Estimated by a model fitted to DFT

Formula, Theory, Remark, Work of separation [J/m²]
NdCd (111) on a HfS₂ (0001) substrate, ML-predicted r2SCAN+rVV10, this method failed a lab check: work of separation, 1.6
Pm-3m YPd3(100) on F-43m NdPdBi(110), ML-predicted r2SCAN+rVV10, this method failed a lab check: work of separation, 2.6
Nb₅B₆ (010) on a Lu₂SiO₅ (101̄) substrate, ML-predicted r2SCAN+rVV10, this method failed a lab check: work of separation, 1.9
La (111)/MnP-type IrSi (011), ML-predicted r2SCAN+rVV10, "this method has passed no lab check, and failed one on pairs that react", 3.4
ScSi (001) on a Ti₅Si₃ (0001) substrate, ML-predicted r2SCAN+rVV10, -, 3
TaS₂ (0001) on a SrO (100) substrate, ML-predicted r2SCAN+rVV10, this method failed a lab check: work of separation, 0.7
P63/mmc NbSe2(0001) on I4/m Nb5Se4(110), ML-predicted r2SCAN+rVV10, -, 0.8
Ir (100) on a MgAu (111) substrate, ML-predicted r2SCAN+rVV10, -, 3.8
Ni₂Ge (100) on a TaN (101̄1) [P6̄2m] substrate, ML-predicted r2SCAN+rVV10, -, 2.7
TiRu (110) on a Pd₂Ge (101̄0) substrate, ML-predicted r2SCAN+rVV10, -, 4.1
Ti₃Al (0001) on an Al (111) substrate, ML-predicted r2SCAN+rVV10, -, 3.8
HfMo₂ (100) on an Ag₂ZnSnS₄ (001) substrate, ML-predicted r2SCAN+rVV10, this method failed a lab check: work of separation, 3.5